Surrogate-model predictions

monoclinic gallium(III) oxide, Li_Ga-Cr_i pair by estimated HSE (remark: shallow levels aren't counted) → trap level Et − Ev (+3/+2) 0.39 eV
quartz (silicon dioxide) in P3_221, Cd_Si-O_i pair by estimated HSE (remark: shallow levels aren't counted) → trap level Et − Ev (+1/0) 1.17 eV
monoclinic hafnia, B_Hf-Na_i pair by ML-HSE (remark: shallow levels aren't counted) → trap level Et − Ev (0/-1) 4.87 eV
4H-silicon carbide, B_C-Cl_Si pair by surrogate HSE (remark: shallow levels aren't counted) → trap level Et − Ev (+2/+1) 1.43 eV
HZO in Pc, Be_Hf-V_O pair, alloy with ordered site occupancy by ML-predicted HSE (remark: shallow levels aren't counted) → trap level Et − Ev (+2/0) 1.17 eV
cubic boron nitride, K_B-Mn_B pair by ML-estimated HSE (remark: shallow levels aren't counted) → trap level Et − Ev (0/-1) 2.35 eV
α-aluminum oxide in R-3c, Cl_O-Sn_Al pair by ML-predicted HSE (remark: shallow levels aren't counted) → trap level Et − Ev (0/-2) 7.75 eV